{"compound": "Ga4Sb3P", "space_group": "P-43m", "method": "ML-r2SCAN+rVV10", "elastic constant C12 [GPa]": 44}
{"compound": "tetragonal TiRuAl5 intermetallic", "space_group": "P4/nbm", "method": "ML-r2SCAN", "elastic constant C12 [GPa]": 65}
{"compound": "AuHoMn4", "space_group": "Immm", "method": "ML-r2SCAN", "elastic constant C12 [GPa]": 49}
{"compound": "hexagonal terbium nickel aluminum oxide Tb3NiAlO7", "space_group": "P6_3", "method": "ML-r2SCAN+U", "elastic constant C12 [GPa]": 94}
{"compound": "ScNiInAl", "space_group": "P-3m1", "method": "ML-r2SCAN", "elastic constant C12 [GPa]": 70}
{"compound": "tetragonal Ni2RuPt intermetallic", "space_group": "P4/mmm", "method": "ML-r2SCAN", "elastic constant C12 [GPa]": 176}
{"compound": "monoclinic CaAgAu intermetallic", "space_group": "C2/m", "method": "ML-r2SCAN", "elastic constant C12 [GPa]": 53}
{"compound": "Gd2CdGe2", "space_group": "P4/mbm", "method": "ML-r2SCAN", "elastic constant C12 [GPa]": 52}
{"compound": "orthorhombic Sr9Mg3Al3Ga2 intermetallic", "space_group": "Pmm2", "method": "ML-r2SCAN", "elastic constant C12 [GPa]": 15}
{"compound": "trigonal indium sulfide In5S6", "space_group": "P-3m1", "method": "ML-r2SCAN", "elastic constant C12 [GPa]": 35}
{"compound": "monoclinic Ag1 Au5 Mn3 Pd10 Pt3", "space_group": "Pm", "method": "ML-r2SCAN", "elastic constant C12 [GPa]": 145}
{"compound": "Cu9SeS2O18", "space_group": "Cmmm", "method": "ML-r2SCAN", "elastic constant C12 [GPa]": 87}
{"compound": "Sn2TeSe3", "space_group": "P3m1", "method": "ML-r2SCAN+rVV10", "elastic constant C12 [GPa]": 29}
{"compound": "Ca2ZnAl", "space_group": "R3m", "method": "ML-r2SCAN", "elastic constant C12 [GPa]": 22}
{"compound": "LaBNi2Sn2", "space_group": "P-3m1", "method": "ML-r2SCAN", "elastic constant C12 [GPa]": 80}
{"compound": "tetragonal Au3 Cu9 Ge16 P4 Sr8", "space_group": "P-4m2", "method": "ML-r2SCAN", "elastic constant C12 [GPa]": 52}
{"compound": "trigonal hafnium gallium antimonide Hf10GaSb6", "space_group": "P-31m", "method": "ML-r2SCAN", "elastic constant C12 [GPa]": 100}
{"compound": "ZnSiF6", "space_group": "P-31c", "method": "ML-r2SCAN+rVV10", "elastic constant C12 [GPa]": 20}
{"compound": "PdRhTe6", "space_group": "R-3", "method": "ML-r2SCAN+rVV10", "elastic constant C12 [GPa]": 47}
{"compound": "triclinic C24H26N4", "space_group": "P-1", "method": "ML-r2SCAN+rVV10", "elastic constant C12 [GPa]": 8}
{"compound": "tetragonal Mg5AgGa intermetallic", "space_group": "P4/mmm", "method": "ML-r2SCAN", "elastic constant C12 [GPa]": 23}
{"compound": "tetragonal copper nickel telluride Cu3NiTe4", "space_group": "I-42m", "method": "ML-r2SCAN", "elastic constant C12 [GPa]": 58}
{"compound": "Sc4AgTi3", "space_group": "Pmm2", "method": "ML-r2SCAN", "elastic constant C12 [GPa]": 51}
{"compound": "rhombohedral scandium rhodium silver phosphide Sc4RhAgP2", "space_group": "R-3m", "method": "ML-r2SCAN", "elastic constant C12 [GPa]": 74}
{"compound": "hexagonal DyHg2 intermetallic", "space_group": "P6/mmm", "method": "ML-r2SCAN", "elastic constant C12 [GPa]": 68}
{"compound": "Ba8Zr4Si3GeO24", "space_group": "P-3m1", "method": "ML-r2SCAN", "elastic constant C12 [GPa]": 87}
{"compound": "tetragonal barium actinium zinc sulfide BaAc2ZnS5", "space_group": "I4/mcm", "method": "ML-r2SCAN", "elastic constant C12 [GPa]": 40}
{"compound": "CaPdAgAs2", "space_group": "I-4m2", "method": "ML-r2SCAN", "elastic constant C12 [GPa]": 52}
{"compound": "hexagonal Er6NiBi2 intermetallic", "space_group": "P-62m", "method": "ML-r2SCAN+rVV10", "elastic constant C12 [GPa]": 47}
{"compound": "cubic europium calcium gold silicide EuCaAuSi3", "space_group": "Fm-3m", "method": "ML-r2SCAN", "elastic constant C12 [GPa]": 32}
{"compound": "cubic In1 O1 Sb3", "space_group": "Pm-3m", "method": "ML-r2SCAN", "elastic constant C12 [GPa]": 48}
{"compound": "cubic Ir8 La4 Si6 Ta1 Zr1", "space_group": "I-43m", "method": "ML-r2SCAN", "elastic constant C12 [GPa]": 129}